The following values are all machine-learning estimates of the named functional's results, rather than calculations or measurements. Some random noise has been added.

Note on Al3Sc(111) on anti-CdI2-type Ta2C(01-11) with 0.62 ML of C trapped beneath the film (remark: not checked against measurements): relaxed interfacial work of separation with ML-predicted r2SCAN is 2.9 J/m2.
For a system consisting of CoAl(110) on MoB2(10-14) (rhombohedral MoB2 structure) with a sheet density of 5.7e14 H atoms per cm² between them (remark: not checked against measurements), the ML-predicted r2SCAN work of adhesion (energy per area to part the interface into relaxed surfaces, leaving the impurity where the energy is lower) is about 2.2 J/m2.
We report the ML-predicted r2SCAN+rVV10 work of separation after relaxation for the Pb(001)/FeSi-type RhSi(110) boundary decorated with N at 11.9 atoms per nm² (remark: this method has passed no lab check, and failed one on pairs that react) as about 0.4 J/m2.
The ML-predicted r2SCAN number for the work of separation of CuPd(110) on rutile-type RuO2(100) with C at an areal density of 6.2 nm^-2 where the two meet (remark: not checked against measurements) is 1.38 J/m2.
For the work of separation for the Rh(111)/rutile-type TiO2(101) boundary decorated with 7.0e14 atoms/cm² of S (remark: this method failed a lab check: a work of adhesion's change between two substrates), the ML-predicted r2SCAN+rVV10 value is 0.58 J/m2.
Note that the ML-predicted r2SCAN+rVV10 relaxed interfacial work of separation for Au(111)/FeSi-type RhSi(001) with a sheet density of 3.7e14 S atoms per cm² between film and substrate (remark: this method has passed no lab check, and failed one on pairs that react) is about 0.7 J/m².
Estimated relaxed separation work for the Co(0001)/N-ended δ-MoN-type MoN(11-20) interface with B at a dose of 7.2e14 cm^-2 (remark: this method has passed no lab check, and failed one on pairs that react) (ML-predicted r2SCAN+rVV10): 1.90 J/m2.
Our ML-predicted r2SCAN+rVV10 estimate of the relaxed interfacial work of separation for scheelite-type PbWO4(101) coated with Cr(110), with N at an areal density of 2.8 nm^-2 at the boundary (remark: this method failed a lab check: a work of adhesion's change between two substrates) is about 0.94 J/m².
Within ML-predicted r2SCAN+rVV10, the film-substrate work of separation (including relaxation, with the impurity remaining on the surface where it is more stable) for the Rh(111)-on-LaAlO3(10-14) (rhombohedral perovskite structure) interface carrying H at a coverage of 2/3 ML (remark: this method failed a lab check: a work of adhesion's change between two substrates) comes to 0.8 J/m2.
We report the ML-predicted r2SCAN+rVV10 relaxed separation energy per unit area for the TiAl(101)/HfO2(210) (polar orthorhombic hafnia structure) stack with C at a coverage of 0.44 ML between the layers (remark: this method failed a lab check: a work of adhesion's change between two substrates) as about 1.8 J/m2.
The ML-predicted r2SCAN functional places the work of separation (relaxed separated slabs minus the joined interface, per unit area, with the impurity on its preferred side) for Zn(0001) deposited over a sheet density of 8.9e14 H atoms per cm² on LiCl(001) (rock salt structure) (remark: not checked against measurements) at about 0.1 J/m2.
ML-predicted r2SCAN puts the relaxed separation energy per unit area for Ca(111) on TaN-ended ε-Fe2N-type Ta2N(-12-11) with 8.8e14 atoms/cm² of B where the two meet (remark: not checked against measurements) at about 2.7 J/m².
